Estimates, from a fitted model

# ML-estimated room-temperature thermal conductivity [W/(m K)]; ML-estimated Debye temperature [K]; ML-estimated isotropic shear modulus [GPa]; ML-estimated melting point T_m [kelvin]
RhC2.95B0.05S3 is 4.80 230 11 714
AlCO8Si3 is 6.0 599 45 1569
MnORuS2 is 3.33 322 46 1298
TaNaSe3 is 0.82 174 15 1104
Ga0.3B0.7N is 25.3 1029 180 1673
GdGa1.53Ge0.47 is 11.7 299 50 1519
Ag4PrAs12 is 1.00 254 33 1025
Ag3SbSe3 is 0.258 116 6.8 744
GaNaSe2 (Pna2_1) is 1.99 194 11 1024
Li3Si3P5IrO22 is 3.77 549 48 1123
Ho3NbS7 is 0.83 303 41 1790
NbTb3O7 (Fm-3m) is 0.97 436 79 2341
Rb3Er2I9 is 0.469 110 6.6 944
CuSbSCl2 is 0.95 228 17 657
ZrLi2SeO6 is 3.56 585 77 1393
Br5Cl6CsNi3Sn2 is 0.70 155 9 764